ML-HSE06 hybrid DFT predicts that PbDy2Ge2S8 (Cc) (remark: 4f levels left out) has a predicted E_gap of 3.06 eV. ML-DD-RSH-CAM gives In16 Mg1 O32 (P2/m, no. 10) a predicted E_gap of 3.89 eV. ML-HSE06 hybrid DFT gives Pa7 Pu8 Rb16 Se32 U1 (C2/m, no. 12) a predicted E_gap of 0.13 eV. ML-HSE06 hybrid DFT predicts that Be1 Cu1 Li3 S3 (Cm, no. 8) has a predicted E_gap of 3.46 eV. ML-HSE06 hybrid DFT predicts that Mo1 O5 Pt1 (P-1, no. 2) has a predicted E_gap of 1.09 eV. ML-HSE06 hybrid DFT gives H8 N2 Se6 Sn6 (C2/c, no. 15) a predicted E_gap of 0.96 eV. ML-HSE06 hybrid DFT predicts that Bi3 Cl7 Po1 (P3m1, no. 156) has a predicted E_gap of 2.69 eV. ML-DD-RSH-CAM with spin-orbit coupling predicts that C8 Fe2 Pt3 Rb6 (Pbam, no. 55) has a predicted E_gap of 1.77 eV. ML-evGW0 predicts that O7 V2 W1 (Cm, no. 8) has a predicted E_gap of 1.23 eV. ML-HSE06 hybrid DFT gives Au2 Cd1 F8 (I-4, no. 82) a predicted E_gap of 4.36 eV. ML-HSE06 hybrid DFT predicts that Ba2CoO4 (Cmcm) has a predicted E_gap of 3.09 eV. ML-GW (G₀W₀@r2SCAN) gives seligmannite (PbCuAsS3) a predicted E_gap of 1.59 eV. ML-HSE06 hybrid DFT gives Pt1 S3 Sn1 (Pnma, no. 62) a predicted E_gap of 0.61 eV. ML-DD-r2SCANH with spin-orbit coupling gives Ag2 Ga1 S4 Sc1 (P21, no. 4) a predicted E_gap of 3.17 eV. ML-GW (G₀W₀@r2SCAN) predicts that ScAlF6 (P312) has a predicted E_gap of 11.26 eV. ML-HSE06 hybrid DFT gives NaLiAl2O4 (P-6m2) a predicted E_gap of 7.12 eV.